Estimated by a model fitted to DFT

crystal  functional  remark  work per unit area to separate the interface into two free surfaces [J/m2]
Pm-3m TbHg (111) deposited on P63/mmc C (0001)  ML-estimated r2SCAN+rVV10  -  0.95
P6/mmm YSi2(11-20) on P63/mmc Ta2GaC(0001)  ML-estimated r2SCAN+rVV10  -  3.4
P63/mmc Be(0001) on F-43m BAs(110)  ML-estimated r2SCAN+rVV10  this method failed a lab check: work of separation  1.52
Fm-3m Ni (111) deposited on P-3m1 Hf2N2S (0001)  ML-estimated r2SCAN+rVV10  this method failed a lab check: work of separation  2.4
Pm-3m LaPb3(100) on P-6m2 TaN(11-20)  ML-estimated r2SCAN+rVV10  -  2.62
Cmce Ga (111) deposited on Pm-3m ErMg (110)  ML-estimated r2SCAN+rVV10  -  2.43
Fd-3m YIr2(100) on I-4 ZnAl2Te4(100)  ML-estimated r2SCAN+rVV10  this method failed a lab check: work of separation  2.27
Pm-3m NiAl (110) deposited on Pnma ThS2 (011)  ML-estimated r2SCAN+rVV10  this method failed a lab check: work of separation  1.31
P4/nmm Ta2Se (001) deposited on R-3c Ga2O3 (10-11)  ML-estimated r2SCAN+rVV10  this method failed a lab check: work of separation  0.57
P63/mmc LiO (0001) deposited on P-31m SrSb2O6 (11-20)  ML-estimated r2SCAN+rVV10  -  1.03
P21/c Sr2B2O5 (001) deposited on F-43m GaP (110)  ML-estimated r2SCAN+rVV10  -  1.14
P63/mmc Ti (0001) deposited on P63/mmc ZrNi3 (0001)  ML-estimated r2SCAN+rVV10  -  4.55
Pm-3m Ba3SnO (100) deposited on Fm-3m Ir (111)  ML-estimated r2SCAN+rVV10  -  2.49
Fd-3m MgCu2 (100) deposited on Fm-3m LiBr (100)  ML-estimated r2SCAN+rVV10  this method failed a lab check: work of separation  0.4
Pm-3m Ni3Si (100) deposited on Immm Rb2PtS2 (001)  ML-estimated r2SCAN+rVV10  this method failed a lab check: work of separation  0.63
Fm-3m Cu (110) deposited on Pnma ZrGe (010)  ML-estimated r2SCAN+rVV10  -  2.78